Surrogate-model predictions for known or invented materials (not calculations).

We ran ML-r2SCAN+rVV10 with HSE06 band edges on the SnF₃(111) [Fm3̄m]/CuGaSe₂(101) [I4̄2d] heterojunction and found that its valence band offset ΔE_v (positive if lower in CuGaSe₂) is -2.05 eV. When R-3m KDyS2(10-14) on Cc Cu2GeSe3(010), fit 2 is calculated with ML-r2SCAN+rVV10 with HSE06 band edges (remark: 4f levels left out), the valence band offset ΔE_v (positive if lower in Cu₂GeSe₃) is -1.33 eV.